Calculated results with some random noise added

## beta-Ga2O3 (C2/m), N on O's site
approximate hybrid DFT (HSE06) results
transition level above valence band (+1/0): 1.47 eV

## monoclinic HfO2 (P21/c), Ta on Hf's site next to interstitial H
approximate hybrid DFT (HSE06) results
transition level above valence band (0/-1): 5.17 eV

## sapphire (Al2O3), aluminum monovacancy neighboring a silicon substitutional on aluminum
approximate hybrid DFT (HSE06) results
remark: Si_Al–v_Al can rearrange into a lower defect
transition level above valence band (+1/0): 0.78 eV

## monoclinic ZrO2, titanium substitutional on zirconium neighboring a lanthanum substitutional on zirconium
approximate hybrid DFT (HSE06) results
remark: the host may rearrange around La_Zr–Ti_Zr(+1)
binding energy (positive if they attract) (La_Zr(0) + Ti_Zr(+1) → La_Zr–Ti_Zr(+1)): 0.86 eV